Approximate values: calculated results with some random noise added.

Turning to GaAs on Ge(001) with Sn incorporated on Ge sites at the interface (at a coverage of 1.55 × 10¹⁴ atoms cm⁻²), the approximate DFT (r2SCAN) segregation energy (from the interior of Ge) amounts to about -0.21 eV.
In approximate r2SCAN+rVV10 with HSE06 band edges, the hole barrier from the lower sheet into the upper associated with Mo0.5W0.5Te2 on PtSSe (remark: this method failed a lab check: barrier for holes) is about -0.98 eV.
Applied to Na in an interfacial interstitial site of the GaP/Si(001) heterostructure (at a coverage of 1.69 × 10¹⁴ atoms cm⁻²), approximate DFT (r2SCAN) gives the energy relative to the main interface site (as an interstitial, in the interior of Si) as about -0.01 eV.
The approximate DFT (r2SCAN) prediction for the migration barrier (in all three dimensions) of B_i migration in wurtzite beryllia (charge state +3) (remark: r2SCAN's barrier changed by +0.32 eV from the smaller supercell to the larger, so it may not be converged in the cell's size) is about 1.85 eV.
We report the approximate HSE06 with spin–orbit coupling electron barrier from the first layer into the second for the indium phosphide/In0.3125Al0.625Ga0.0625As heterojunction on a (001) InP substrate as about 0.56 eV.
Note that the approximate DFT (r2SCAN) upper bound on the migration barrier (in all three dimensions) for W migration by the interstitial mechanism in HfO2 (Pca21, polar orthorhombic, charge +6) is about 3.4 eV.
The value we adopt for the approximate DFT (r2SCAN) segregation energy (from the interior of InP) of Cu as an interstitial at the interface of In0.5Al0.5As on InP(001) (0.72×10¹⁴ per cm²) is about -0.01 eV.
Approximate r2SCAN+rVV10 with HSE06 band edges puts the valence offset (film less substrate) for the cubic SiGe(110)/monoclinic Sb2AsS2(20-1) interface at about 0.03 eV.
Q: What is the approximate DFT (r2SCAN) segregation energy (from the interior of GaAs) for substitutional Ge on the Al or Ga site at the Al0.25Ga0.75As/GaAs(001) heterointerface (at a coverage of 1.56 × 10¹⁴ atoms cm⁻²)? A: 0.00 eV.
Question: For P-6m2 WC(10-10) on Fdd2 PdF4(010) (remark: this method failed a lab check: work of separation), what is the work of separation in approximate r2SCAN+rVV10? Answer: 2.7 J/m².
Density functional theory with approximate DFT (r2SCAN) puts the transition level above valence band (+2/+1) for the La–Ta complex (La_Zr–Ta_Zr) in monoclinic zirconium oxide (remark: the host may rearrange around La_Zr–Ta_Zr(+2)) at about 0.0 eV.
Based on approximate hybrid DFT (HSE06), the binding energy (positive if they attract) (Mg_In(-1) + P_In(+2) → Mg_In–P_In(+1)) for the Mg–P complex (Mg_In–P_In) in zinc-blende indium(III) phosphide is estimated at about 0.49 eV.
The approximate DFT (r2SCAN) functional places the segregation energy per defect for the Σ5(210) Rh GB interstitially co-doped with S at position 1 and C at position 2 at -1.21 eV.
When the La–Y complex (La_Zr–Y_Zr) in HZO (Pc, modeled as an ordered alloy) is treated with approximate DFT (r2SCAN), the transition level above valence band (0/-2) is 0.74 eV.
Q: What is the approximate r2SCAN with HSE06 band edges electron barrier for ErPt2 on InGaP2(001) (remark: this method failed its lab check; 4f levels left out)? A: about 1.18 eV.
In this work, the energy relative to the main interface site (in place of As, in the interior of GaAs) for the Se-on-As substitutional defect at the interface of Al0.5Ga0.5As on (001)-oriented GaAs (at a coverage of 1.56 × 10¹⁴ atoms cm⁻²) at the approximate DFT (r2SCAN) level is about 0.1 eV.
Turning to MoSi2N4 on BiClTe (remark: this method failed a lab check: barrier for holes), the approximate r2SCAN+rVV10 with HSE06 band edges hole barrier from the lower sheet into the upper amounts to 0.06 eV.
For a vacancy of B next to a vacancy of N in h-BN (P63/mmc) (remark: the host may rearrange around v_B–v_N(+2); v_B can rearrange into a lower defect), we find the approximate hybrid DFT (HSE06) binding energy (positive if they attract) (Fermi level at the valence band's top) to be about 3.98 eV.
